tetragonal K5TeSe2 (space group I4/m, tetragonal) / ML-r2SCAN / hole effective mass m_h* 4 mₑ
amorphous Zr61N20Ti19 oxide / ML-r²SCAN with HSE06's shift (remark: a learned potential made the glass; this method failed a lab check) / estimated optical band gap E_g from the Tauc plot 4.1 eV
cubic TaRuSi (space group F-43m, cubic) / ML-r2SCAN / K_0 212 GPa
Os (10-10)/1L WS2 contact / ML-r²SCAN+rVV10 with HSE06 band edges (remark: this method failed a lab check) / electron injection barrier 0.9 eV
amorphous Si60La27Al13 oxide / ML-r2SCAN (remark: a learned potential made the glass) / estimated E_g (with band tails) 4.5 eV
Sn (100) on TiAl-terminated antiperovskite-type Ti3AlC (001) / ML-r²SCAN+rVV10 (remark: this method failed a lab check) / work of separation (WoS) 2.0 J/m2
In2PaMoO8 (space group Cmmm) / ML-r²SCAN+U / hole effective mass m_h* 6 mₑ
RuO2 (110)/1L SnS contact / ML-r²SCAN+rVV10 with HSE06 band edges (remark: this method failed a lab check) / electron injection barrier 1.2 eV